crystal & symmetry & system & method & remark & result \\
\hline
Sr$_3$Gd$_6$B$_4$Mo$_2$O$_{24}$ & Pnma & calculated at 300 K & ML-r2SCAN & - & monoisotopic lattice thermal conductivity 1.75 W/(m·K) \\
Ca$_4$Ti$_2$Mn$_2$O$_4$S & I4/mmm & - & ML-HSE06 & - & ΔH$_f$ -2.15 eV per atom \\
C$_{11}$H$_{10}$CrTe$_3$ & P2$_1$/m & - & ML-r2SCAN+rVV10 & - & m$_h$* 4.7 mₑ \\
amorphous Ta74La26 oxide & - & - & ML-r2SCAN & a learned potential made the glass & static relative permittivity 19.7 \\
V3MoMn8 & P3m1 & - & ML-r2SCAN & - & plasma frequency 1.40 eV \\
Be2AlCd4InO9 & C2/c & Sn on In's site & ML-r2SCAN with HSE06 band edges & further charges may be stable & (+/0) CTL above the VBM 2.63 eV \\
Ba2CeZrSnO8 & P1 & - & ML-r2SCAN & without LO-TO splitting & highest-frequency Γ mode without LO–TO splitting 741 cm⁻¹ \\
amorphous ZrO$_2$–largely disordered Re$_3$Sc interface & - & - & ML-r2SCAN & a learned potential made the glass; this method failed a lab check & Φ$_m$,eff 3.73 eV \\